Properties predicted by machine learning (not simulated directly).

| compound | symmetry | functional | estimated surface electronic gap [eV] |
|---|---|---|---|
| MgNbO3F(100) slab | C2/m | ML-r2SCAN | 4.41 |
| germanium(II) telluride(101) slab | Pnma | ML-r2SCAN+rVV10 | 0.25 |
| magnesium dioxide(111) slab | C2/c | ML-r2SCAN | 3.52 |
| dimagnesium diphosphate(001) slab | C2/c | ML-r2SCAN | 5.27 |
| NbTl2In4Mo4O21(11-20) slab | R3m | ML-r2SCAN | 0.84 |
| Ag5GdTe4(001) slab | P2_1/c | ML-r2SCAN | 0.61 |
| Ca2MgN2(001) slab | I4/mmm | ML-r2SCAN | 0.71 |
| LiCaMoF6(100) slab | P4_2nm | ML-r2SCAN+U+rVV10 | 4.15 |